The following values are all machine-learning estimates of the named functional's results, rather than calculations or measurements. Some random noise has been added.

Within the ML-estimated r2SCAN approximation, the segregation energy for Lu (hcp) on Si(001) with Ga at a site normally held by Si at the interface (remark: an idealized interface) takes the value about -1.2 eV.
The ML-estimated r2SCAN+rVV10 value of the relaxed separation work for the interface between Cr(110) and SiO2(111) (α-cristobalite structure) containing 13.3 N atoms per square nanometre (remark: this method failed a lab check: a work of adhesion's change between two substrates) is 0.6 J/m².
Density functional theory with ML-estimated r2SCAN puts the best-site segregation energy (interface minus semiconductor interior) for amorphous Dy2O3 on SiGe(001) with In on a host lattice site at the interface (remark: an idealized interface; a learned potential made the glass) at 0.09 eV.
Checked the ML-estimated HSE06 neutral binding energy (referenced to the two isolated neutral defects, positive if pairing is favoured) for SiGe, ordered as zinc blende (the real alloy is random) containing a single Ag interstitial and Se substituting for Si as nearest neighbours and got 0.7 eV.
Estimated segregation energy (negative when the best interface site is more stable than a site inside the semiconductor) for one F atom in an interstitial position at the amorphous Tm0.7Al0.3O0.91N0.39/SiGe3(001) interface (remark: an idealized interface; a learned potential made the glass) (ML-estimated r2SCAN): -1.7 eV.
For the pair dissociation energy (energy needed to split the neutral pair into isolated neutral defects) for WSe2 (P63/mmc) with Hf occupying one W site sitting right next to an extra Co atom between lattice sites, the ML-estimated HSE06 value is 1.4 eV.
For interstitial F at the interface of Si(111) with an overlayer of PdTe (relaxed from COD 1538227) (remark: an idealized interface), we find the ML-estimated r2SCAN best-site segregation energy (interface minus semiconductor interior) to be -1.0 eV.
If you need the binding energy (neutral pair relative to its separate neutral parts, positive if bound) for Se on the As sublattice and substitutional Au on the Al site side by side in AlAs (F-43m), ML-estimated HSE06 gives 2.2 eV.
We consider the WGe2/Ge(111) interface with the Co_i defect (remark: an idealized interface), for which the ML-estimated r2SCAN segregation energy (dopant energy at the best interface site minus that inside the semiconductor) is -1.47 eV.
For Se at a site normally held by Si paired with the W_Si substitutional defect at nearest-neighbour distance in SiGe (remark: all defects neutral), the ML-estimated HSE06 pairwise binding energy is about 1.44 eV.
Next is W at an interstitial site next to an extra Co atom between lattice sites in SiGe, ordered as zinc blende (the real alloy is random), where ML-estimated HSE06 puts the pair binding energy (neutral charge states, negative if unbound) at 1.04 eV.
